The numbers that follow are not calculations or measurements: all are machine-learned estimates of what the specified method would give. Some random noise has been added.

For Cu(111)/Ni2Si(210) with 8.1e14 S atoms per square centimetre between film and substrate (remark: not checked against measurements), ML-DFT-r2SCAN gives the relaxed work of separation as 1.0 J m-2.
With the ML-DFT-r2SCAN functional, the interfacial segregation energy for the Zn interstitial at the interface of Si(001) with an overlayer of a-Mg0.8Al0.2O1.1 (remark: an idealized interface; a learned potential made the glass) works out to -0.4 eV.
For the (F$_{\mathrm{i}}$–C$_{\mathrm{As}}$) defect complex in zinc blende GaAs, ML-DFT-HSE06 gives the pairing energy for neutral defects (positive if bound) as 0.7 eV.
As for Bi(0001) on HfSi2(111) with 1.57 ML of H between them (remark: not checked against measurements), the relaxed work of separation (cost per unit area of detaching the film, with the impurity on the more favourable face) with ML-DFT-r2SCAN comes out at 0.4 J m-2.
ML-DFT-r2SCAN predicts the segregation energy (negative when the best interface site is more stable than a site inside the semiconductor) for Zn at a site normally held by Si in the interfacial region of ScAl3/Si(110) (remark: an idealized interface) to be -2.4 eV.
Property: interfacial work of separation; system: a film of Co(0001) on CeO2(111) with 0.64 ML of Cl at the interface (remark: this method failed a lab check: a work of adhesion's change between two substrates); ML-r2SCAN+rVV10 value: 0.6 J m-2.
If you need the solute segregation energy (energy with the dopant at its preferred interface site less that with it in the semiconductor) for one Sc atom in an interstitial position at the plane of contact between Hf3Si2 and Si(111) (remark: an idealized interface), ML-DFT-r2SCAN gives -1.9 eV.
In the ML-DFT-r2SCAN description of the Pt(001)/Hf-terminated SrHfO3(010) stack with F at a coverage of 0.56 ML between the layers (remark: not checked against measurements), the relaxed separation work is about 1.17 J m-2.
Next is the Bi(0001)/PtSi(111) interface with 4.5 atoms/nm² of N (remark: this method has passed no lab check, and failed one on pairs that react), where ML-r2SCAN+rVV10 puts the separation energy per unit area (after relaxation, impurity kept on the side that minimizes the energy) at 0.77 J m-2.
[ML-r2SCAN+rVV10] The interfacial work of separation for the Pd(001)/tetragonal zirconia-structured ZrO2(101) interface with Cl at 4.4 atoms per nm² (remark: this method failed a lab check: a work of adhesion's change between two substrates) is 0.41 J m-2.
We consider substitutional Se at the boundary between Si(110) and a film of TaC (remark: an idealized interface), for which the ML-DFT-r2SCAN segregation energy is -2.04 eV.
The ML-DFT-HSE06 functional places the neutral-interstitial binding energy for the defect in diamond cubic elemental silicon made by adding an extra Pd atom between lattice sites to a single SeV defect at about 3.5 eV.
ML-DFT-HSE06 | interstitial cobalt complexed with a substitutional boron impurity at the zinc site in zinc-blende ZnTe | binding energy (positive if they attract) (between neutral defects) | 1.9 eV
Turning to a vacant site bordered by one P and two Ga in substitutional positions in diamond cubic elemental silicon, the ML-DFT-HSE06 vacancy-dopant cluster binding energy (amount by which the neutral cluster lies below all its isolated neutral parts) amounts to 4.5 eV.
Turning to a single Al interstitial at the plane of contact between YGe and Ge(001) (remark: an idealized interface), the ML-DFT-r2SCAN dopant segregation energy amounts to -2.06 eV.
What does ML-DFT-r2SCAN give for the relaxed separation work (lower of the values for leaving the impurity on the film or on the substrate) of Pd2Si(11-21) coated with Ir(111), with C at a coverage of 3/4 ML at the boundary (remark: not checked against measurements)? 1.8 J m-2.
The ML-r2SCAN+rVV10 value of the relaxed film-substrate work of separation for Ir(111) bonded to baddeleyite-structured ZrO2(001) with 9.9e14 atoms/cm² of Si in between (remark: this method failed a lab check: a work of adhesion's change between two substrates) is 2.09 J m-2.
ML-DFT-r2SCAN puts the segregation energy (final minus initial energy as the dopant leaves the semiconductor interior for the best interface site) for the Mo2C/SiGe(001) heterointerface hosting the Li_i defect (remark: an idealized interface) at -1.2 eV.
